ML estimates for possibly hypothetical materials (not simulated directly).

At the ML-r²SCAN level, Zn3CaSrO5 (P21) shows a modulus of rigidity (G) of 41.1 GPa.

At the ML-r²SCAN level, VMg4O5 (I4/mmm) shows a modulus of rigidity (G) of 131 GPa.

According to ML-r²SCAN+U+rVV10, TiCrCl6 (C2) has a modulus of rigidity (G) of 12.3 GPa.

At the ML-r²SCAN+rVV10 level, C12H7LaLu2O7 (Cc) shows a modulus of rigidity (G) of 19.9 GPa.

At the ML-r²SCAN level, Cu5Mg4As4O13 (C2) shows a modulus of rigidity (G) of 32.6 GPa.

According to ML-r²SCAN, IrCrSi2 (Pm-3m) has a modulus of rigidity (G) of 91 GPa.

According to ML-r²SCAN+U, WNiSiO6 (P312) has a modulus of rigidity (G) of 102 GPa.

At the ML-GGA-PBEsol level, CdP10H8C6N2 (P-1) shows a modulus of rigidity (G) of 10.7 GPa.